Machine-learning estimates, not calculations

surrogate r2SCAN+rVV10 predicts that cubic Ir (110) deposited on cubic Mo (110) has a W_sep of 5.96 J m-2.
surrogate r2SCAN+rVV10 gives tetragonal CoPt (001) deposited on cubic HfMo2 (100) a W_sep of 5.26 J m-2.
surrogate r2SCAN+rVV10 gives tetragonal TaRu (110) deposited on cubic ThP (100) a W_sep of 2.9 J m-2.
surrogate r2SCAN+rVV10 gives Pbca HfO2(010) on P2/c ScNbO4(010) a W_sep of 2.96 J m-2.
surrogate r2SCAN+rVV10 predicts that monoclinic BaBiO3 (001) deposited on tetragonal HfO2 (101) has a W_sep of 0.95 J m-2.
surrogate r2SCAN+rVV10 gives tetragonal AcOCl (001) deposited on tetragonal Mg2NF (101) a W_sep of 0.35 J m-2.
surrogate r2SCAN+rVV10 gives tetragonal TiH2 (112) deposited on tetragonal TiAl3 (112) a W_sep of 2.38 J m-2.
surrogate r2SCAN+rVV10 predicts that cubic TiNiSn (110) deposited on SiC (111)B [F-43m] has a W_sep of 3.39 J m-2.
surrogate r2SCAN+rVV10 predicts that the GaN (10−10)/Ag (001) interface (remark: this method failed its lab check) has a W_sep of 1.37 J m-2.
surrogate r2SCAN+rVV10 predicts that I41/amd Mo2N(001) on Fm-3m ScSb(100) has a W_sep of 2.81 J m-2.
surrogate r2SCAN+rVV10 gives P4/mmm FePt(100) on I4/mcm V5Si3(110) a W_sep of 4.97 J m-2.
surrogate r2SCAN+rVV10 predicts that tetragonal Sr2Nb5O9 (001) deposited on cubic CuI (100) (remark: this method failed a lab check: work of separation) has a W_sep of 0.96 J m-2.
surrogate r2SCAN+rVV10 predicts that CuAu(101) on LiCl(110) (rock salt structure) (remark: this method failed a lab check: a work of adhesion's change between two substrates) has a W_sep of 0.49 J m-2.
surrogate r2SCAN+rVV10 predicts that cubic PdGa (111) deposited on cubic Nb (110) has a W_sep of 3.63 J m-2.
surrogate r2SCAN+rVV10 predicts that cubic CsPbF3 (110) deposited on tetragonal Na2HgO2 (001) has a W_sep of 0.28 J m-2.
surrogate r2SCAN+rVV10 predicts that Fm-3m KI(100) on Fm-3m MgSe(100) has a W_sep of 0.25 J m-2.
surrogate r2SCAN+rVV10 predicts that tetragonal Cr5B3 (001) deposited on cubic Pd3Sn (100) has a W_sep of 4.84 J m-2.
surrogate r2SCAN+rVV10 predicts that cubic NiO (100) deposited on rhombohedral B6P (10-11) has a W_sep of 1.39 J m-2.
surrogate r2SCAN+rVV10 gives hexagonal TlInS2 (10-12) deposited on cubic AlP (110) a W_sep of 0.99 J m-2.
surrogate r2SCAN+rVV10 gives hexagonal Nb2GaC (0001) deposited on rhombohedral AlF3 (01-12) (remark: this method failed a lab check: work of separation) a W_sep of 0.9 J m-2.
surrogate r2SCAN+rVV10 gives the Ti-terminated Ti2SnC (0001)/Be (0001) interface (remark: this method has passed no lab check, and failed one on pairs that react) a W_sep of 4.22 J m-2.
surrogate r2SCAN+rVV10 gives tetragonal Sn (110) deposited on cubic Ag (100) a W_sep of 1.65 J m-2.
surrogate r2SCAN+rVV10 predicts that AgMg(110) on Si2N2O(110) (sinoite structure) (remark: this method failed its lab check) has a W_sep of 1.9 J m-2.
surrogate r2SCAN+rVV10 gives I41/amd HfSiO4(101) on R-3m RbLaSe2(10-14) a W_sep of 0.93 J m-2.
surrogate r2SCAN+rVV10 gives tetragonal TaBO4 (110) deposited on orthorhombic AlGaN2 (010) [wurtzite (10-10)] a W_sep of 0.97 J m-2.
surrogate r2SCAN+rVV10 gives R-3 Pd20Te7(11-20) on P-3m1 Co2AlSi2(0001) a W_sep of 2.95 J m-2.
surrogate r2SCAN+rVV10 gives Pnma NiGe(101) on P-3m1 Sm2O2S(0001) (remark: this method failed a lab check: work of separation) a W_sep of 1.19 J m-2.
surrogate r2SCAN+rVV10 predicts that I-42d CuInSe2(101) on Pm-3m Sr3BiN(110) has a W_sep of 1.04 J m-2.
surrogate r2SCAN+rVV10 predicts that orthorhombic CaPtO3 (001) deposited on cubic RbCl (100) has a W_sep of 0.71 J m-2.
surrogate r2SCAN+rVV10 predicts that tetragonal ZnF2 (100) deposited on orthorhombic KO (111) has a W_sep of 0.51 J m-2.
surrogate r2SCAN+rVV10 gives tetragonal Nb4O5 (201) deposited on trigonal HfSe2 (0001) (remark: this method failed a lab check: work of separation) a W_sep of 0.65 J m-2.
surrogate r2SCAN+rVV10 gives tetragonal YSi2 (001) deposited on orthorhombic InGaN2 (100) [wurtzite (11-20)] (remark: this method failed a lab check: work of separation) a W_sep of 2.3 J m-2.